# Values estimated by a neural network for real and hypothetical materials

[ML-r2SCAN+rVV10] GaKGeSe₄ (Pnnm), at 300 K: lattice contribution to thermal conductivity in the isotopically pure limit = 1.0 W/(m K)
[ML-DFT (r2SCAN)] Cr₂₂CoCd₇S₄₀ (C2): estimated E_gap = 0.6 eV
[ML-HSE06 + SOC] InGaAs (93.75% In)–In₀.₆₂₅Al₀.₃₇₅As₀.₈₁₂₅Sb₀.₁₈₇₅ heterointerface grown on InP(001) (remark: this method failed a lab check): CBO (In₀.₆₂₅Al₀.₃₇₅As₀.₈₁₂₅Sb₀.₁₈₇₅ relative to In₀.₉₃₇₅Ga₀.₀₆₂₅As) = 0.5 eV
[ML-DFT (r2SCAN)] HfTa gate on amorphous ZrO₂, with 2 O/nm² at the interface (remark: a learned potential made the glass): work per unit area to separate the interface without relaxation = 4.2 J m⁻²
[ML-r2SCAN+U] lead copper vanadate hydroxide (Pnma): effective hole mass = 5 m₀
[ML-hybrid DFT (HSE06)] CaSr₃Cl₈O₃₂ (Amm2): estimated E_gap = 7.3 eV
[ML-DFT (r2SCAN)] MgHf3P4 (Pm-3m), (100) surface: surface energy γ = 0.8 J m⁻²
[ML-DFT (r2SCAN)] AlGaSi5Sb5Ru12 (P3m1), neutral Si vacancy, Si-rich: energy of formation = 2.5 eV
[ML-r2SCAN+rVV10 with HSE06 band edges] ML SnSe/Co(101̄0) interface (remark: this method failed a lab check): n-type Schottky barrier height = 0.5 eV
[ML-DFT (r2SCAN)] Pt₄CaB (P6/mmm): plasma energy = 4.4 eV
[an ML model of a dielectric-dependent hybrid + SOC] Ba₀.₅Sr₀.₅TiO₃–BiScO₃ heterointerface grown on LaInO₃(001) (remark: this method failed a lab check): VBO (Ba₀.₅Sr₀.₅TiO₃ relative to BiScO₃) = -0.3 eV
[ML-r2SCAN+U] Si₂IrO₆ (P4₂/mnm): electronic dielectric constant = 5.5